Ba4LuBiSb2O12 (Ama2) / ML-DFT-r2SCAN / polaron binding energy for holes 212 meV
tetragonal FeBiS2F2 (P4mm) / ML-DFT-r2SCAN / polaron binding energy for holes 60 meV
rhombohedral Lu2HfSnS6 (R3) / ML-r2SCAN+rVV10 and r2SCAN / polaron binding energy for holes 57 meV
orthorhombic RbAuS (Cmcm) / ML-r2SCAN+rVV10 and r2SCAN / polaron binding energy for holes 46 meV
Hf2CoIrAs2 (Pm) / ML-DFT-r2SCAN / polaron binding energy for holes 9.3 meV
Ho2Sn2O7 (Fd-3m) / ML-DFT-r2SCAN / polaron binding energy for holes 241 meV
orthorhombic Ca2Si5N8 (Pmn2_1) / ML-DFT-r2SCAN / polaron binding energy for holes 264 meV
orthorhombic Ac3TaO7 (C222_1) / ML-DFT-r2SCAN / polaron binding energy for holes 296 meV